Estimates for ideal, clean interfaces

hexagonal Ru2B3(10-11)/hexagonal WSe2(0001); estimated r2SCAN+rVV10 (remark: this method failed a lab check: work of separation); work of separation W_sep: 0.95 J m⁻²
monoclinic Ni3Sn4(001)/rhombohedral TlBiS2(0001); estimated r2SCAN+rVV10 (remark: this method failed a lab check: work of separation); work of separation W_sep: 0.54 J m⁻²
CsCl-type YbIn(110)/β-Ta2N(10-10); estimated r2SCAN+rVV10; work of separation W_sep: 2.89 J m⁻²
P63/mmc La(0001) on Cm ScAl3N4(010) [wurtzite (11-20)]; estimated r2SCAN+rVV10 (remark: this method failed a lab check: work of separation); work of separation W_sep: 1.88 J m⁻²
Ba(110) deposited on Sr-terminated cubic perovskite-structured SrVO3(001); estimated r2SCAN+rVV10 (remark: this method has passed no lab check, and failed one on pairs that react); work of separation W_sep: 0.79 J m⁻²
P63/mcm Ta5N6(0001) on Fm-3m PrH2(111); estimated r2SCAN+rVV10; work of separation W_sep: 1.72 J m⁻²
TaN(10-10) [P-62m]/antifluorite K2Te(110); estimated r2SCAN+rVV10 (remark: this method failed a lab check: work of separation); work of separation W_sep: 1.27 J m⁻²
hexagonal Tb(0001)/cubic TiC(100); estimated r2SCAN+rVV10; work of separation W_sep: 2.81 J m⁻²
tetragonal CdZnTe2(001) [zincblende (100)]/cubic NaF(100); estimated r2SCAN+rVV10; work of separation W_sep: 0.36 J m⁻²
orthorhombic RbO(001)/tetragonal CuGaS2(110); estimated r2SCAN+rVV10; work of separation W_sep: 0.31 J m⁻²
P63/mmc Pm(0001) on P63/mmc Ta2AlC(0001); estimated r2SCAN+rVV10; work of separation W_sep: 3.42 J m⁻²
D022 NbGa3(112)/cubic CoSi2(110); estimated r2SCAN+rVV10; work of separation W_sep: 2.81 J m⁻²
cubic BaSnO3(100)/tetragonal InGaP2(001) [zincblende (100)]; estimated r2SCAN+rVV10; work of separation W_sep: 1.42 J m⁻²
hexagonal ScB2(10-11)/marcasite-type OsSb2(110); estimated r2SCAN+rVV10 (remark: this method failed a lab check: work of separation); work of separation W_sep: 2.28 J m⁻²
CsCl-type NdCd(110)/rhombohedral Y2C(0001); estimated r2SCAN+rVV10; work of separation W_sep: 1.91 J m⁻²
hexagonal Tm(0001)/cubic RuAl(111); estimated r2SCAN+rVV10; work of separation W_sep: 4.55 J m⁻²
orthorhombic P(010)/SiC(100) [F-43m]; estimated r2SCAN+rVV10; work of separation W_sep: 2.59 J m⁻²
tetragonal Ba4Sb2O(001)/stannite Ag2ZnSnS4(001); estimated r2SCAN+rVV10; work of separation W_sep: 1.37 J m⁻²
I-42d AgGaSe2(101) on Pm-3m BaSnO3(110); estimated r2SCAN+rVV10; work of separation W_sep: 0.7 J m⁻²
Fm-3m Rh(100) on Fmmm Cs2P3(001); estimated r2SCAN+rVV10 (remark: this method failed a lab check: work of separation); work of separation W_sep: 0.61 J m⁻²
R-3m PtTe(0001) on I-42d AgInS2(101); estimated r2SCAN+rVV10 (remark: this method failed a lab check: work of separation); work of separation W_sep: 0.41 J m⁻²
fcc Pt(110)/cubic Cu3TaSe4(110); estimated r2SCAN+rVV10 (remark: this method failed a lab check: work of separation); work of separation W_sep: 2.11 J m⁻²
hexagonal Dy(0001)/rhombohedral RbHoSe2(10-14); estimated r2SCAN+rVV10 (remark: this method failed a lab check: work of separation); work of separation W_sep: 1.18 J m⁻²
cubic Nb3Ge(100)/B20 PdGa(100); estimated r2SCAN+rVV10; work of separation W_sep: 3.74 J m⁻²
Fe(110) deposited on shcherbinaite-structured V2O5(001); estimated r2SCAN+rVV10 (remark: this method failed a lab check: a work of adhesion's change between two substrates); work of separation W_sep: 1.58 J m⁻²
I41/amd HfSiO4(101) on C2/m Ca3V2O8(11-2); estimated r2SCAN+rVV10; work of separation W_sep: 1.77 J m⁻²
cubic LuMg(110)/tetragonal Ti3Ge(101); estimated r2SCAN+rVV10; work of separation W_sep: 2.61 J m⁻²
rock-salt NaI(110)/pyrochlore La2Zr2O7(110); estimated r2SCAN+rVV10; work of separation W_sep: 0.37 J m⁻²
cubic VN(100)/rhombohedral CuRhO2(01-12); estimated r2SCAN+rVV10 (remark: this method failed a lab check: work of separation); work of separation W_sep: 1.72 J m⁻²
tetragonal ZrH2(101)/orthorhombic CrB(010); estimated r2SCAN+rVV10; work of separation W_sep: 3.95 J m⁻²
body-centered tetragonal In(001)/hcp Os(0001); estimated r2SCAN+rVV10; work of separation W_sep: 2.88 J m⁻²
orthorhombic SiSe2(010)/orthorhombic Li2PdO2(001); estimated r2SCAN+rVV10; work of separation W_sep: 0.25 J m⁻²